formula & symmetry & system & method & remark & result \\
\hline
La6Y6AlZnGa5 & P1 & - & ML-DFT (r2SCAN) & - & shear modulus 26.8 GPa \\
(110)-oriented Y$_{2}$CoCu$_{6}$ surface & Fm$\bar{3}$m, cubic & - & ML-DFT (r2SCAN) & - & vacuum work function 3.70 eV \\
CoSiO3 & P212121 & Co migration by the vacancy mechanism, charge: 2, path: the easiest & ML-HSE06 on a learned potential's paths & - & migration barrier 0.96 eV \\
(10$\bar{1}$)-oriented K$_{2}$Fe(CrO$_{4}$)$_{2}$·6H$_{2}$O surface & P2$_{1}$/c, monoclinic & from the bulk band edges & ML-r2SCAN+U & - & ionization potential (IP) 4.99 eV \\
LiSi$_{3}$N$_{4}$ & Pbcn, orthorhombic & - & ML-DFT (r2SCAN) & - & electronic dielectric constant 4.18 \\
Sr$_{2}$TiBe & R3m, rhombohedral & - & ML-r2SCAN+rVV10 & - & estimated VBM–CBM gap 0.00 eV \\
(01$\bar{1}$5)-oriented AlCr$_{2}$VO$_{6}$ surface & R3, rhombohedral & - & ML-DFT (r2SCAN) & - & specific surface energy 1.84 J m⁻² \\
Sr$_{2}$Au$_{2}$Te & Cmmm, orthorhombic & - & ML-r2SCAN+rVV10 & - & ΔH$_{f}$ -1.13 eV/atom \\
Ag2ZnSe2 & R-3m & (01-15) surface & ML-r2SCAN+rVV10 & - & specific surface energy 0.39 J m⁻² \\
V$_{2}$O$_{5}$ (001) [P2$_{1}$/m] on top of GeTe (11$\bar{2}$0) [R3m] & - & - & ML-r2SCAN+rVV10 & this method failed a lab check & ideal work of separation 0.53 J m⁻² \\
glassy Ge$_{22}$Si$_{10}$Sb$_{7}$Se$_{61}$ (at.%) & - & - & ML-r2SCAN+D3 & a learned potential made the glass & estimated E$_{gap}$ (excl. tail states) 1.77 eV \\
(001)-oriented Sr$_{4}$La$_{2}$TaNbO$_{12}$ surface & Pm, monoclinic & from the bulk band edges & ML-DFT (r2SCAN) & - & ionization potential (IP) 4.36 eV \\
I4/mmm WSi2(101) on Immm Nb3B4(001) & - & - & ML-r2SCAN+rVV10 & this method failed a lab check & ideal work of separation 4.17 J m⁻² \\
Li2Au2SnS6 & C2/c & - & ML-DD-r2SCANH with spin-orbit coupling & - & estimated VBM–CBM gap 2.19 eV \\
LiBe4H4(BH4)5 & I-4 & (110) surface & ML-DFT-PBEsol & - & ionization potential (IP) 7.80 eV \\
glassy As$_{29}$Sb$_{6}$Se$_{30}$S$_{35}$ (at.%) & - & - & ML-r2SCAN+D3 & a learned potential made the glass & energy of formation (E$_{form}$) -0.04 eV/atom \\
GaAs/Al$_{x}$Ga$_{1-x}$As (x = 0.75), pseudomorphic on AlSb(001) & - & - & ML-HSE06 + spin-orbit coupling & this method failed a lab check & ΔE$_{c}$ (Al$_{0.75}$Ga$_{0.25}$As relative to GaAs) 0.61 eV \\
1L-BiOBr in contact with MoSi$_{2}$ (110) & - & - & ML-r2SCAN+rVV10 & - & W$_{ad}$ (unrelaxed) 0.51 J m⁻² \\
Sr$_{2}$Ni$_{3}$CuCo$_{2}$ & P3m1, trigonal & - & ML-DFT (r2SCAN) & - & unscreened plasma frequency 4.01 eV \\
ZnAl$_{10}$O$_{16}$ & P2/m, monoclinic & - & ML-DFT (r2SCAN) & - & estimated VBM–CBM gap 4.69 eV \\
(100)-oriented YNbO$_{4}$ surface & P2$_{1}$, monoclinic & - & ML-DFT (r2SCAN) & - & ionization potential (IP) 7.19 eV \\
BaTiO$_{3}$/Ba$_{x}$Pb$_{1-x}$SnO$_{3}$ (x = 0.5), pseudomorphic on LaScO$_{3}$(001) & - & - & an ML model of a dielectric-dependent hybrid + spin-orbit coupling & this method failed a lab check & ΔE$_{v}$ (BaTiO$_{3}$ relative to Ba$_{0.5}$Pb$_{0.5}$SnO$_{3}$) 0.33 eV \\
glassy (SiO$_{2}$)$_{0.788}$(Al$_{2}$O$_{3}$)$_{0.127}$(B$_{2}$O$_{3}$)$_{0.085}$ & - & - & ML-r2SCAN with HSE06's shift & a learned potential made the glass; this method failed a lab check & estimated Tauc gap 7.11 eV \\
Mo$_{12}$P$_{7}$ & P$\bar{6}$, hexagonal & - & ML-DFT (r2SCAN) & - & bulk modulus 247 GPa \\